# A fitted model's guesses for real and hypothetical materials (not simulated directly)

At the ML-r²SCAN level, Ca7O19W4 in #12 (for T = 300 K) shows an isotope-pure lattice thermal conductivity (LTC) of 2.32 W m⁻¹ K⁻¹.
At the ML-r²SCAN level, Ca2O4Zr in #138 shows a directionally averaged lattice thermal conductivity κl at 300 K for a monoisotopic composition (Peierls–Boltzmann equation, r2SCAN) of 3.7 W m⁻¹ K⁻¹.
At the ML-r²SCAN level, InKSb4 in #62 (temperature: 300) shows a directionally averaged lattice thermal conductivity κl at 300 K for a monoisotopic composition (Peierls–Boltzmann equation, r2SCAN) of 1.16 W m⁻¹ K⁻¹.
At the ML-r²SCAN level, Ca6O8Ti in #225 shows a directionally averaged lattice thermal conductivity κl at 300 K for a monoisotopic composition (Peierls–Boltzmann equation, r2SCAN) of 8.1 W m⁻¹ K⁻¹.
At the ML-r2SCAN+rVV10 level, Au6Cs5NdS5Se2 in #166 (for T = 300 K) shows an isotope-pure lattice thermal conductivity (LTC) of 0.55 W m⁻¹ K⁻¹.
At the ML-r²SCAN level, Na2LiAsO4 in Cmc21 (at 300 K) shows an isotope-pure lattice thermal conductivity (LTC) of 2.83 W m⁻¹ K⁻¹.
According to ML-r²SCAN, ZnMg3S4 in I-42m has a directionally averaged lattice thermal conductivity κl at 300 K for a monoisotopic composition (Peierls–Boltzmann equation, r2SCAN) of 17.3 W m⁻¹ K⁻¹.
According to ML-r²SCAN, F5HgMgZn in #63 (for T = 300 K) has an isotope-pure lattice thermal conductivity (LTC) of 2.26 W m⁻¹ K⁻¹.
According to ML-r²SCAN, TlCuO in I4/mmm (at 300 K) has an isotope-pure lattice thermal conductivity (LTC) of 1.16 W m⁻¹ K⁻¹.
At the ML-r2SCAN+rVV10 level, AsCd2I in #33 (temperature: 300) shows a directionally averaged lattice thermal conductivity κl at 300 K for a monoisotopic composition (Peierls–Boltzmann equation, r2SCAN) of 0.43 W m⁻¹ K⁻¹.
According to ML-r²SCAN, Cd2S4Si in #121 has a directionally averaged lattice thermal conductivity κl at 300 K for a monoisotopic composition (Peierls–Boltzmann equation, r2SCAN) of 4.5 W m⁻¹ K⁻¹.
According to ML-r2SCAN+rVV10, K2SnTe4 in #62 (temperature: 300) has a directionally averaged lattice thermal conductivity κl at 300 K for a monoisotopic composition (Peierls–Boltzmann equation, r2SCAN) of 0.42 W m⁻¹ K⁻¹.